Estimates, from a fitted model

# ML-estimated forbidden gap [eV]; ML-estimated enthalpy of formation from the elements [eV/atom]; ML-estimated thermal conductivity [W m⁻¹ K⁻¹]
Cd0.8Mg0.2Ti2O5 | 3.31 -2.90 3.12
TiHgSe3 | 0.68 -0.80 0.64
EuAlCuS3 | 2.28 -1.52 1.42
Pb0.5Sr0.5S | 1.95 -1.46 1.35
Ba2BeTe2S | 2.53 -1.64 1.13
NaBi3ZnS6 | 1.35 -0.57 0.63
BaMnTeO6 | 2.38 -2.03 3.43
Br6Pb4Se0.8O0.2 | 2.56 -0.89 0.328
Ba3Bi2S7 | 1.52 -1.38 0.74
Te2Cl2O9 | 3.72 -0.50 2.39
SrCu2Ge0.6Sn0.4Se4 | 1.65 -0.81 0.66
Pb0.1Ba3.9Zr3O12 | 4.09 -3.43 3.96
KLaTiS6 | 1.86 -1.51 1.17
Si0.84Sn0.16 | 0.79 0.01 22.9
Cd5CuO6 | 2.10 -1.19 4.03
Dy2Ru2O7 | 0.66 -2.50 3.86
Pb3O2S | 1.46 -0.93 1.81
Mg0.2Ni0.8O | 3.91 -1.63 16.7
CsPbBr2.51Cl0.49 | 2.46 -1.46 0.281
Zn0.3Ni0.7O | 3.53 -1.41 9.8
Cs2FeSn3S8 [P2_12_12_1, No. 19] | 1.89 -0.84 0.72
In7AlAs7.68Sb0.32 | 0.62 -0.31 5.7
Cu3VO3.87Se0.13 | 1.29 -1.31 1.74
Be0.95Sr0.05GeN2 | 4.58 -0.79 19.5
CeNb0.95Ta0.05O4 [C2/c] | 3.22 -3.45 2.51
Si0.98Sn0.02 | 1.03 -0.04 45.1
GaSe0.2Te0.8 [R3m, No. 160] | 1.45 -0.59 4.84
Y0.4Sm0.6AsSe4 | 1.32 -0.92 1.04
Li4.8Ga0.2TeO6 | 4.62 -2.04 2.99
InSbP2O6 [P21] | 3.42 -2.01 2.64
H2TeO3 [P2_1/c, No. 14] | 4.35 -1.02 1.71
Sr3P0.184V0.736O0.06Sb | 0.44 -0.75 0.84